Learned estimates of DFT results for known or invented materials (not first-principles results)

CsNa2P11 (space group No. 155), temperature: 300 by ML-r2SCAN → mean lattice thermal conductivity with one isotope of each element at 300 K by the Boltzmann equation in r2SCAN 0.38 W/(m K)
K2CdSnS4 (space group C2/c), temperature: 300 by ML-r2SCAN → mean lattice thermal conductivity with one isotope of each element at 300 K by the Boltzmann equation in r2SCAN 0.51 W/(m K)
chalcopyrite silver aluminium telluride by ML-r2SCAN → mean lattice thermal conductivity with one isotope of each element at 300 K by the Boltzmann equation in r2SCAN 1.65 W/(m K)
RbSr3La3GaAg3Te11 (space group No. 2), temperature: 300 by ML-r2SCAN+rVV10 → mean lattice thermal conductivity with one isotope of each element at 300 K by the Boltzmann equation in r2SCAN 0.51 W/(m K)
CdRuTeO6 (space group No. 163) by ML-r2SCAN → mean lattice thermal conductivity with one isotope of each element at 300 K by the Boltzmann equation in r2SCAN 6.7 W/(m K)
Rb4Li8Pb3O12 (space group No. 6) by ML-r2SCAN → mean lattice thermal conductivity with one isotope of each element at 300 K by the Boltzmann equation in r2SCAN 1.63 W/(m K)
B3AsSe3 (space group No. 160), temperature: 300 by ML-r2SCAN+rVV10 → mean lattice thermal conductivity with one isotope of each element at 300 K by the Boltzmann equation in r2SCAN 79 W/(m K)
Li4Al3Re9O38 (space group No. 146), temperature: 300 K by ML-r2SCAN → isotopically pure lattice thermal conductivity 0.84 W/(m K)
AcPrMg3P8 (space group No. 2), temperature: 300 K by ML-r2SCAN → isotopically pure lattice thermal conductivity 3.14 W/(m K)
KCrSnSe4 (space group No. 5), temperature: 300 K by ML-r2SCAN → isotopically pure lattice thermal conductivity 1.96 W/(m K)
Sr3Sm2MgAu6S12O52 (space group No. 2), temperature: 300 K by ML-r2SCAN → isotopically pure lattice thermal conductivity 1.34 W/(m K)
Zr2Pd2GaBi (space group No. 122), temperature: 300 K by ML-r2SCAN → isotopically pure lattice thermal conductivity 7.9 W/(m K)
CaMg2F6 (space group No. 12), temperature: 300 K by ML-r2SCAN → isotopically pure lattice thermal conductivity 5.4 W/(m K)
calcite-type barium carbonate by ML-r2SCAN → mean lattice thermal conductivity with one isotope of each element at 300 K by the Boltzmann equation in r2SCAN 1.50 W/(m K)
TlZnScS3 (space group No. 63), temperature: 300 K by ML-r2SCAN+rVV10 → isotopically pure lattice thermal conductivity 1.40 W/(m K)
NaAcS2 (space group No. 166), temperature: 300 K by ML-r2SCAN+rVV10 → isotopically pure lattice thermal conductivity 2.33 W/(m K)
La7Ti5Tc3Te3O39 (space group No. 44), temperature: 300 K by ML-r2SCAN → isotopically pure lattice thermal conductivity 2.78 W/(m K)
Sr4La3Mg2Ti6AlO24 (space group No. 9) by ML-r2SCAN → mean lattice thermal conductivity with one isotope of each element at 300 K by the Boltzmann equation in r2SCAN 2.15 W/(m K)
fangite (Tl3AsS4) by ML-r2SCAN → mean lattice thermal conductivity with one isotope of each element at 300 K by the Boltzmann equation in r2SCAN 0.305 W/(m K)
Cs2PbO3 (space group No. 36) by ML-r2SCAN → mean lattice thermal conductivity with one isotope of each element at 300 K by the Boltzmann equation in r2SCAN 0.94 W/(m K)
Ca2SbNbO6 (space group No. 36), temperature: 300 K by ML-r2SCAN → isotopically pure lattice thermal conductivity 1.68 W/(m K)
K7UO6 (space group No. 146), temperature: 300 K by ML-r2SCAN+U → isotopically pure lattice thermal conductivity 1.54 W/(m K)
CsInGa6Sb8 (space group No. 11) by ML-r2SCAN+rVV10 → mean lattice thermal conductivity with one isotope of each element at 300 K by the Boltzmann equation in r2SCAN 2.12 W/(m K)
Mg2HfSnO6 (space group No. 146), temperature: 300 K by ML-r2SCAN+U → isotopically pure lattice thermal conductivity 10.7 W/(m K)
GdSc3O6 (space group No. 62), temperature: 300 K by ML-r2SCAN → isotopically pure lattice thermal conductivity 3.9 W/(m K)
CsAgPaTe3 (space group P21/c), at 300 K by ML-r2SCAN+rVV10 → isotopically pure lattice thermal conductivity 0.73 W/(m K)
Sc2Fe7NiSb15O48 (space group No. 2), temperature: 300 K by ML-r2SCAN+U → isotopically pure lattice thermal conductivity 8.1 W/(m K)
La3SnO7 (space group P212121), at 300 K by ML-r2SCAN+U → isotopically pure lattice thermal conductivity 2.21 W/(m K)
K3CoBr5 (space group No. 62), temperature: 300 K by ML-r2SCAN+U+rVV10 → isotopically pure lattice thermal conductivity 0.41 W/(m K)
CsCaVO4 (space group P-1), temperature: 300 by ML-r2SCAN → mean lattice thermal conductivity with one isotope of each element at 300 K by the Boltzmann equation in r2SCAN 0.90 W/(m K)
CuZn2GaS4 (space group I-42m), at 300 K by ML-r2SCAN+rVV10 → isotopically pure lattice thermal conductivity 16.2 W/(m K)
Mg2GaSbN4 (space group I-42m), at 300 K by ML-r2SCAN → isotopically pure lattice thermal conductivity 70 W/(m K)